Surrogate-model predictions for possibly hypothetical materials (not simulated directly).

Compound & Method & Remark & Work of separation W$_{sep}$ [J m-2] \\
\hline
film of P6$_{3}$/mcm Mn$_{5}$Ge$_{3}$ (10$\bar{1}$0) on Fm$\bar{3}$m Rb$_{2}$Se (111) & ML-r2SCAN+rVV10 & this method failed a lab check & 0.47 \\
film of R$\bar{3}$m YOF (0001) on I4/mcm Ta$_{2}$B (001) & ML-r2SCAN+rVV10 & this method failed a lab check & 1.04 \\
film of P6$_{3}$/mmc InGaO$_{3}$ (11$\bar{2}$0) on P6$_{3}$/mmc MoS$_{2}$ (0001) & ML-r2SCAN+rVV10 & this method failed a lab check & 0.49 \\
film of Pm$\bar{3}$m FeNi$_{3}$ (110) on P6$_{3}$/mmc C (0001) & ML-r2SCAN+rVV10 & this method failed a lab check & 0.88 \\
P42/mnm MoO2(100) on C2/c SnNb2O6(100) & ML-r2SCAN+rVV10 & this method failed a lab check & 0.32 \\
film of R$\bar{3}$m RbErS$_{2}$ (10$\bar{1}$4) on P6$_{3}$mc GaN (10$\bar{1}$0) & ML-r2SCAN+rVV10 & this method failed a lab check & 1.00 \\
film of I4/mmm In (101) on Pnna SnWO$_{4}$ (010) & ML-r2SCAN+rVV10 & this method failed a lab check & 0.43 \\
film of P6$_{3}$/mmc V$_{2}$AlC (0001) on Fm$\bar{3}$m TaC (100) & ML-r2SCAN+rVV10 & this method failed a lab check & 4.18 \\
P63/mmc La(0001) on I41md NbP(101), fit 2 & ML-r2SCAN+rVV10 & this method failed a lab check & 3.26 \\
I4/mcm TiSb2(101) on P4mm PbTiO3(100) & ML-r2SCAN+rVV10 & this method failed a lab check & 1.08 \\
film of Fm$\bar{3}$m Ag (100) on C2/c GdNbO$_{4}$ (010) & ML-r2SCAN+rVV10 & this method failed a lab check & 0.61 \\
film of P6$_{3}$/mmc Co (0001) on Pm$\bar{3}$m LuMg (110) & ML-r2SCAN+rVV10 & this method failed a lab check & 3.47 \\